{"compound": "CsHfO3", "space_group": "No. 14", "method": "ML-r²SCAN with spin–orbit coupling", "spin-splitting coefficient αCB [eV Å]": 0.000}
{"compound": "Mg2GeZrS6", "space_group": "No. 2", "method": "ML-r²SCAN with spin–orbit coupling", "spin-splitting coefficient αCB [eV Å]": 0.000}
{"compound": "B36H26S4", "space_group": "No. 2", "method": "ML-r²SCAN with spin–orbit coupling", "spin-splitting coefficient αCB [eV Å]": 0.000}
{"compound": "Rb5AuBr4", "space_group": "No. 139", "method": "ML-r²SCAN with spin–orbit coupling", "spin-splitting coefficient αCB [eV Å]": 0.000}
{"compound": "KCs2ScCl6", "space_group": "No. 148", "method": "ML-r²SCAN with spin–orbit coupling", "spin-splitting coefficient αCB [eV Å]": 0.000}
{"compound": "NaCa2LaS4", "space_group": "No. 10", "method": "ML-r²SCAN with spin–orbit coupling", "spin-splitting coefficient αCB [eV Å]": 0.000}
{"compound": "C12H23N2P", "space_group": "No. 160", "method": "ML-r²SCAN with spin–orbit coupling", "spin-splitting coefficient αCB [eV Å]": 0.019}
{"compound": "K3Rb2Mg8Ag3F24", "space_group": "No. 8", "method": "ML-r²SCAN with spin–orbit coupling", "spin-splitting coefficient αCB [eV Å]": 0.050}
{"compound": "K2AgRhI6", "space_group": "No. 164", "method": "ML-r²SCAN with spin–orbit coupling", "spin-splitting coefficient αCB [eV Å]": 0.000}
{"compound": "As2Se2O9", "space_group": "No. 9", "method": "ML-r²SCAN with spin–orbit coupling", "spin-splitting coefficient αCB [eV Å]": 0.104}
{"compound": "Gd2Ti3O9", "space_group": "No. 2", "method": "ML-r²SCAN with spin–orbit coupling", "spin-splitting coefficient αCB [eV Å]": 0.000}
{"compound": "Fr5Br4I", "space_group": "Immm", "method": "ML-r²SCAN with spin–orbit coupling", "spin-splitting coefficient αCB [eV Å]": 0.000}